{"compound": "Mg2(SO4)S", "space_group": "P2221, no. 17", "method": "ML-r2SCAN", "formation energy [eV/atom]": -1.97}
{"compound": "amorphous Sb44Y35Al21 oxynitride with 29% N", "method": "an ML model of a learned potential", "ρ [g/cm³]": 4.94}
{"compound": "C3N3F3", "space_group": "C2/c", "method": "ML-r2SCAN+D4", "shear modulus G [GPa]": 4.69}
{"compound": "NaSbO3/LaScO3 heterojunction grown on KTa0.5Nb0.5O3(001)", "method": "an ML model of a dielectric-dependent hybrid with spin–orbit coupling", "remark": "this method failed a lab check", "valence-band offset (NaSbO3 minus LaScO3) [eV]": -0.65}
{"compound": "β-Al0.5Ga1.5O3/β-Al0.5In0.25Ga1.25O3 heterojunction grown on β-Al0.75Ga1.25O3(001)", "method": "an ML model of a dielectric-dependent hybrid with spin–orbit coupling", "remark": "this method failed a lab check", "conduction-band offset (β-Al0.5In0.25Ga1.25O3 minus β-Al0.5Ga1.5O3) [eV]": -0.25}
{"compound": "gallium nitride", "space_group": "P63mc, no. 186", "system": "Mg replacing Ga (MgGa)", "method": "ML-r2SCAN", "remark": "further charges may be stable", "trap level E_t − E_v (0/-1) [eV]": 0.27}
{"compound": "La4TeOF8", "space_group": "P42/mnm, no. 136", "method": "ML-r2SCAN", "m_e* [m₀]": 4.3}
{"compound": "CaAl9ZrO15(BiO3)", "space_group": "P63/m", "system": "(11-20) surface, from the bulk band edges", "method": "ML-r2SCAN", "VBM depth below vacuum [eV]": 6.49}
{"compound": "amorphous 52.1TiO2-23.4ZnO-18.1BaO-6.4Ta2O5 (mol%)", "method": "ML-r2SCAN+rVV10", "remark": "a learned potential made the glass", "formation energy relative to the pure elements [eV/atom]": -3.04}
{"compound": "amorphous 55.1TiO2-42.9ZrO2-2Bi2O3 (mol%)", "method": "ML-r2SCAN+rVV10", "remark": "a learned potential made the glass", "ρ [g/cm³]": 4.89}
{"compound": "Ga2TeS2", "space_group": "I41md, no. 109", "system": "Te on the Ga site (TeGa)", "method": "ML-DD-RSH-CAM", "remark": "further charges may be stable", "trap level E_t − E_v (0/-1) [eV]": 1.49}
{"compound": "amorphous Al36As12Ge52", "method": "an ML model of a learned potential", "ρ [g/cm³]": 4.33}
{"compound": "distrontium iridium tetroxide", "space_group": "I41/acd, no. 142", "method": "ML-r2SCAN+rVV10, from the Fermi surface", "mean plasma energy ħω_p [eV]": 2.30}
{"compound": "La0.5Y0.5LuO3/NaNbO3 heterojunction grown on La0.5Bi0.5LuO3(001)", "method": "an ML model of a dielectric-dependent hybrid with spin–orbit coupling", "remark": "this method failed a lab check", "conduction-band offset (NaNbO3 minus La0.5Y0.5LuO3) [eV]": -3.64}
{"compound": "β-Al0.75Ga1.25O3/β-Al1.5In0.25Ga0.25O3 heterojunction grown on β-Al0.5Ga1.5O3(−201)", "method": "an ML model of a dielectric-dependent hybrid with spin–orbit coupling", "remark": "this method failed a lab check", "valence-band offset (β-Al0.75Ga1.25O3 minus β-Al1.5In0.25Ga0.25O3) [eV]": 0.03}
{"compound": "Ca4Mn9O13", "space_group": "R3m, no. 160", "method": "ML-r2SCAN+U", "m_e* [m₀]": 0.42}
{"compound": "Li3Ag3P2S8", "space_group": "Pnnm, no. 58", "method": "ML-r2SCAN", "lattice contribution to the thermal conductivity at 300 K (directional average, single isotope per element, r2SCAN + BTE) [W/(m K)]": 0.63}
{"compound": "Fe7Bi3Pd25Au2", "space_group": "P3m1, no. 156", "method": "ML-r2SCAN", "estimated band gap [eV]": 0.00}
{"compound": "crystalline Ti3Tl deposited on amorphous Al2O3", "method": "ML-r2SCAN", "remark": "a learned potential made the glass", "unrelaxed interfacial separation energy per unit area [J m⁻²]": 2.95}
{"compound": "Ir3Ge", "space_group": "I4/mcm, no. 140", "method": "ML-r2SCAN", "estimated band gap [eV]": 0.00}
{"compound": "fcc barium", "system": "isolated Pt impurity", "method": "ML-r2SCAN", "heat of solution ΔH_sol from the pure element [eV]": -1.14}
{"compound": "Ca2Zr3N5", "space_group": "P63/mmc, no. 194", "system": "neutral N vacancy (VN), N-rich", "method": "ML-r2SCAN", "defect formation enthalpy ΔH_f [eV]": 3.57}
{"compound": "InAs0.4375P0.5625/AlSb on InP(001)", "method": "ML-HSE06 with spin–orbit coupling", "remark": "this method failed a lab check", "valence-band offset (InAs0.4375P0.5625 minus AlSb) [eV]": -0.63}
{"compound": "Ti2GeO6", "space_group": "Pbcn, no. 60", "method": "ML-HSE06", "estimated band gap [eV]": 4.18}